Neural-network predictions for possibly hypothetical materials (not calculations)

ML-r²SCAN+rVV10 run on melt-quenched amorphous IGZO (Zn:In:Ga = 40:30:30) (remark: a learned potential made the glass) finished: density = 5.9 g/cm³
ML-r²SCAN+rVV10 run on melt-quenched amorphous ZrHfON (19.3 at.% Zr, 17.2 at.% Hf, 44.4 at.% O and 19 at.% N) (remark: a learned potential made the glass) finished: density = 7.6 g/cm³
ML-r²SCAN+rVV10 run on melt-quenched amorphous Se-W-Si-Ge (23 at.% W, 14 at.% Si and 14 at.% Ge, balance Se) (remark: a learned potential made the glass) finished: density = 6.3 g/cm³
ML-r²SCAN+rVV10 run on melt-quenched amorphous LaZrON (38.2 at.% La, 5.2 at.% Zr, 34.5 at.% O and 22.1 at.% N) (remark: a learned potential made the glass) finished: density = 6.0 g/cm³
ML-r²SCAN+rVV10 run on melt-quenched amorphous hafnium lanthanum silicon barium oxide (Hf₀.₆₆La₀.₂Si₀.₁Ba₀.₀₄O₁.₈₆) (remark: a learned potential made the glass) finished: density = 7.8 g/cm³
ML-r²SCAN+rVV10 run on melt-quenched amorphous Se-Si-Sb (27 at.% Si and 16 at.% Sb, balance Se) (remark: a learned potential made the glass) finished: density = 3.8 g/cm³
ML-r²SCAN+rVV10 run on amorphous In54Ga42Zn4 oxide (remark: a learned potential made the glass) finished: density = 6.2 g/cm³
ML-r²SCAN+rVV10 run on melt-quenched amorphous GaAlON (39.8 at.% Ga, 7 at.% Al, 19.1 at.% O and 34 at.% N) (remark: a learned potential made the glass) finished: density = 5.0 g/cm³
ML-r²SCAN+rVV10 run on amorphous Y46La28Si26 oxide (remark: a learned potential made the glass) finished: density = 5.0 g/cm³
ML-r²SCAN+rVV10 run on melt-quenched amorphous TiZnON (32 at.% Ti, 11.2 at.% Zn, 19.9 at.% O and 36.9 at.% N) (remark: a learned potential made the glass) finished: density = 4.5 g/cm³
ML-r²SCAN+rVV10 run on melt-quenched amorphous boron phosphorus potassium oxide (B₀.₆₈P₀.₂₆K₀.₀₆O₁.₇) (remark: a learned potential made the glass) finished: density = 2.2 g/cm³
ML-DFT-r2SCAN run on a-Zr-Mg-Si (8 at.% Mg and 7 at.% Si, balance Zr) (remark: a learned potential made the glass) finished: density = 6.1 g/cm³
ML-r²SCAN+rVV10 run on melt-quenched amorphous YSiON (26.9 at.% Y, 13.9 at.% Si, 41.5 at.% O and 17.8 at.% N) (remark: a learned potential made the glass) finished: density = 4.5 g/cm³
ML-r²SCAN+rVV10 run on melt-quenched amorphous zirconium silicon magnesium oxide (Zr₀.₅₃Si₀.₃₉Mg₀.₀₈O₁.₉₂) (remark: a learned potential made the glass) finished: density = 4.1 g/cm³
ML-r²SCAN+rVV10 run on melt-quenched amorphous Te-Se-Ti (25 at.% Se and 15 at.% Ti, balance Te) (remark: a learned potential made the glass) finished: density = 5.2 g/cm³
ML-r²SCAN+rVV10 run on amorphous Fe41Ag40B19 oxynitride with 50% N (remark: a learned potential made the glass) finished: density = 5.9 g/cm³